Estimates for ideal, clean interfaces

## F-43m InP(100) on C2/m Gd3BiO3(100)
ML-r²SCAN+rVV10 results
ideal work of separation: 1.1 J/m^2

## cubic Sc$_{3}$InN(100)/monoclinic Co$_{2}$Al$_{9}$(001) junction
ML-r²SCAN+rVV10 results
ideal work of separation: 3 J/m^2

## Al-terminated Nb$_{2}$AlC(0001)/V(110) interface
ML-r²SCAN+rVV10 results
remark: this method has passed no lab check, and failed one on pairs that react
ideal work of separation: 4.2 J/m^2

## V-terminated V$_{3}$Si(111)/Os(0001) interface
ML-r²SCAN+rVV10 results
remark: this method has passed no lab check, and failed one on pairs that react
ideal work of separation: 5.3 J/m^2

## tetragonal TaO$_{2}$(101)/orthorhombic NdGaO$_{3}$(001) junction
ML-r²SCAN+rVV10 results
remark: this method failed a lab check: work of separation
ideal work of separation: 2.3 J/m^2

## rhombohedral Ca$_{2}$AsI(10$\bar{1}$1)/rhombohedral Ca$_{2}$PI(0001) junction
ML-r²SCAN+rVV10 results
ideal work of separation: 0.3 J/m^2

## cubic K$_{2}$Se(111)/orthorhombic KO(111) junction
ML-r²SCAN+rVV10 results
ideal work of separation: 0.4 J/m^2

## fcc Ni(110)/cubic V$_{3}$Si(100) junction
ML-r²SCAN+rVV10 results
ideal work of separation: 5 J/m^2